Rough figures, taken from calculations and perturbed at random

B on C's site next to B on Si's site in 4H-SiC in P63mc was studied in approximate HSE06, where its fixed-charge binding energy (q = -2) equals -0.29 eV.